ML-r2SCAN+rVV10 predicts that Pnma GeSe(001) on I-42m Ag2BaGeS4(001) (remark: this method failed a lab check) has a work of separation per unit area of 0.36 J m⁻².

ML-r²SCAN predicts that the Hf3Rh5–Ge(110) interface has a γ_int of 0.62 J m⁻².

ML-r²SCAN predicts that MoFeNi2 in I4/mmm, no. 139 has a Drude plasma frequency of 4.32 eV.

ML-r²SCAN gives a (001)-oriented Y2Pt4Al3Si surface in P-4m2, no. 115 a surface energy per unit area of 1.59 J m⁻².

ML-r2SCAN+rVV10 gives CsLiPbI6 in P312, no. 149 a CBM effective mass of 0.93 m_e.

ML-DD-r2SCANH with spin-orbit coupling predicts that K4Na2SbAs in C2/m, no. 12 has an estimated E_g of 1.23 eV.

ML-r²SCAN predicts that amorphous Si42As15P9S34 (remark: a learned potential made the glass) has a static dielectric constant ε_0 of 8.5.

ML-r²SCAN predicts that BaAc2Si2O8 in P21, no. 4 has a shear modulus G of 42.9 GPa.

ML-r²SCAN gives the (102) surface of Nb2WRh in P4/mmm a surface energy per unit area of 2.50 J m⁻².

ML-r2SCAN+rVV10 gives a Pa-3 MgSe2(100)/F-43m GaP(110) stack (remark: this method failed a lab check) a work of separation per unit area of 0.61 J m⁻².

ML-r²SCAN gives Hf3NbSi12Ir18Os in P3m1 a ΔH_f of -0.80 eV per atom.

ML-HSE predicts that K3BaSc4AsSe7 in Cm, no. 8 has an estimated E_g of 1.50 eV.

ML-r2SCAN+rVV10 with HSE06 band edges gives I-42m Cu2ZnGeS4(001) on a Pnnm FeP2(010) substrate a valence band offset (Cu2ZnGeS4 relative to FeP2) of 0.64 eV.

ML-r²SCAN predicts that NbPd3 on BP(110) has a γ_int of 1.54 J m⁻².

ML-r2SCAN+U gives Lu2TiF6 in P21/c, no. 14 a CBM effective mass of 4.6 m_e.

ML-r2SCAN+rVV10 predicts that Ca6La11Te14 in R-3m, no. 166 has a bulk modulus of 51.3 GPa.

ML-r2SCAN with hybrid band edges gives amorphous Mg0.6Sc0.4O1.2 on GaN (remark: a learned potential made the glass; this method failed a lab check) a CBO (barrier for electrons) of 1.37 eV.

ML-r²SCAN gives the ScPd2Ga–AlAs(001) interface a γ_int of 0.50 J m⁻².

ML-r2SCAN+rVV10 predicts that Mg9Be3As4N4 in C2/m, no. 12 has an effective hole mass of 0.50 m_e.

ML-r2SCAN+rVV10 gives Pb(001) on MoO2(010) (remark: this method failed a lab check) an interface separation energy of 0.52 J m⁻².

ML-r2SCAN+rVV10 with HSE06 band edges predicts that 1L GaSe on a TaS2 electrode (remark: this method failed a lab check) has a Schottky barrier to the conduction band of 2.45 eV.

ML-r²SCAN gives a (011)-oriented Cu2NiO3 surface in Pnma, no. 62 an E_vac − E_VBM of 4.89 eV.

ML-HSE06 + SOC gives AlN/In0.125Al0.3125Ga0.5625N on GaN(10−10) (remark: this method failed a lab check) a valence band offset (AlN relative to In0.125Al0.3125Ga0.5625N) of -0.52 eV.

ML-r2SCAN+rVV10 gives Pm-3m CuAu3(110) on Fd-3m Ge(110), fit 2 (remark: this method failed a lab check) a work of separation per unit area of 2.24 J m⁻².